Surrogate-model predictions

Within ML-predicted HSE06, a B–vacancy defect pair (B_{La}–V_{O}) in hexagonal La2O3 [P-3m1, No. 164] is found to have a binding energy of the complex (energy cost of separating the pair) for B_{La}^{0} + V_{O}^{2+} ⇌ (B_{La}–V_{O})^{2+} of 0.73 eV.
An Au–C defect pair (Au_{Si}–C_{Ge}) in zincblende Si0.5Ge0.5 [F-43m, No. 216] (an ordered alloy) was studied in estimated HSE06 (remark: shallow levels aren't counted), where its ε(-/2-) − E_v equals 0.91 eV.
A Br–C defect pair (Br_{O}–C_{O}) in corundum (Al2O3) was studied in ML-predicted HSE06 (remark: shallow levels aren't counted), where its ε(+/0) − E_v equals 3.59 eV.
Within ML-estimated HSE06, a F–Li defect pair (F_{i}–Li_{i}) in wurtzite GaN [P63mc, No. 186] is found to have a binding energy of the complex (energy cost of separating the pair) for Fermi level at the valence band maximum of 0.01 eV.
N diffusing interstitially in SiO2 [P3221, No. 154] (α-quartz, singly positive) was studied in surrogate HSE06, where its migration barrier equals 1.68 eV.
Within ML-predicted r²SCAN, Ga diffusing interstitially in In2O3 [Ia-3, No. 206] (bixbyite, singly positive) is found to have a migration barrier of 1.09 eV.
Within ML-estimated HSE06, a Br–Fe defect pair (Br_{Ge}–Fe_{i}) in diamond-cubic Ge [Fd-3m, No. 227] is found to have a binding energy of the complex (energy cost of separating the pair) for neutral pair from neutral constituents of 0.74 eV.
An Y–Li defect pair (Y_{Hf}–Li_{i}) in ordered Hf0.5Zr0.5O2 [Pc, No. 7] (an ordered alloy) was studied in ML-HSE06, where its binding energy of the complex (energy cost of separating the pair) for Y_{Hf}^{-} + Li_{i}^{+} ⇌ (Y_{Hf}–Li_{i})^{0} equals 0.22 eV.
Within ML-HSE06, a P–H defect pair (P_{C}–H_{i}) in 3C-SiC [F-43m, No. 216] (remark: shallow levels aren't counted) is found to have an ε(2+/0) − E_v of 1.13 eV.
A Sn–Fe defect pair (Sn_{Si}–Fe_{i}) in hafnon (HfSiO4) was studied in ML-predicted HSE06, where its binding energy of the complex (energy cost of separating the pair) for Sn_{Si}^{0} + Fe_{i}^{3+} ⇌ (Sn_{Si}–Fe_{i})^{3+} equals 0.29 eV.
Within estimated HSE06, a Ba–F defect pair (Ba_{Ga}–F_{i}) in zincblende GaAs [F-43m, No. 216] (remark: shallow levels aren't counted) is found to have an E_c − ε(-/2-) of 0.59 eV.
Within surrogate HSE06, a Se–Ta defect pair (Se_{O}–Ta_{Ga}) in β-Ga2O3 (remark: shallow levels aren't counted) is found to have an ε(6+/4+) − E_v of 0.27 eV.